Compound & Space group & System & Functional & Remark & Result \\
\hline
orthorhombic Co2Si(001) deposited on orthorhombic Cu2GeTe3(101), lattice match 3 & - & - & ML-r2SCAN+rVV10 & this method failed a lab check & work of separation W_sep 2.1 J m⁻² \\
Si0.75Ge0.125Sn0.125–GeSn (Sn content 3.125%) heterointerface (substrate: Si0.25Ge0.75(001)) & - & - & ML-HSE06 + spin-orbit coupling & this method failed a lab check & valence band offset Ev(Si0.75Ge0.125Sn0.125) − Ev(Ge0.96875Sn0.03125) -0.5 eV \\
Al2Na3As3 & P2_1/m, No. 11 & point defect Se_{As} & ML-HSE06 hybrid DFT & further charges may be stable & acceptor ionization energy (1−/0) 1.9 eV \\
Sc4Ca4Te5O5 & Cmce, No. 64 & point defect v_{O}⁰, O-rich & ML-HSE06 hybrid DFT & - & ΔEf 6.4 eV \\
Ca2MgO3 & Imm2, No. 44 & - & ML-r2SCAN meta-GGA & - & isotopically pure average lattice thermal conductivity at room temperature (r2SCAN, BTE) 14 W/mK \\
ErNi4B & Cmmm & - & ML-r2SCAN meta-GGA & - & elastic shear modulus 85 GPa \\
cubic NiAl(110)/cubic AlP(100) interface & - & - & ML-r2SCAN+rVV10 with HSE06 band edges & this method failed a lab check & ΦBn 0.9 eV \\
BiTiSbO6 & Cc, No. 9 & - & ML-r2SCAN meta-GGA & - & ion-clamped dielectric constant (r²SCAN) 5.3 \\
a-Ga0.7Si0.3N1.1/4H-SiC heterojunction & - & - & ML-r2SCAN with hybrid band edges & a learned potential made the glass; this method failed a lab check & conduction band offset (Ga0.7Si0.3N1.1 minus 4H-SiC) -0.2 eV \\
V3Ta2ZrHf4C8 & P4mm, No. 99 & - & ML-r2SCAN meta-GGA & - & ΔHf -0.8 eV atom⁻¹ \\
Zn(10-10)/single-layer GeS junction & - & - & ML-r2SCAN+rVV10 & - & rigid work of separation 0.5 J m⁻² \\
glassy Y$_{0.42}$La$_{0.33}$Si$_{0.25}$O$_{1.625}$ & - & - & ML-r2SCAN meta-GGA & a learned potential made the glass & energy of formation per atom -3.5 eV atom⁻¹ \\
LiNaGe2F6 & C2/c, No. 15 & - & ML-r2SCAN meta-GGA & - & hole effective mass 4 m0 \\
MnCoNaRbSe3 & P4mm, No. 99 & - & ML-r2SCAN and r2SCAN+rVV10 & - & static dielectric constant ε0 10 \\
BiTa7O19 & P6322 & - & ML-HSE06 hybrid DFT & - & clamped-ion dielectric permittivity ε(∞) 5.0 \\
Sr2MgWO6 & C2/m & - & ML-HSE06 hybrid DFT & - & clamped-ion dielectric permittivity ε(∞) 3.9 \\